Estimates for ideal, clean interfaces

P63/mmc Pr(0001) on R-3m Bi4Se3(0001) by surrogate r2SCAN+rVV10 → work of separation 2.14 J/m²
orthorhombic Mo2C(101)/rutile IrO2(100) interface by surrogate r2SCAN+rVV10 → work of separation 4.12 J/m²
hexagonal TiSe(10-10)/trigonal Ti6O(10-10) interface by surrogate r2SCAN+rVV10 → work of separation 2.69 J/m²
hexagonal MoTe2(0001)/cubic BP(111)B interface by surrogate r2SCAN+rVV10 → work of separation 0.4 J/m²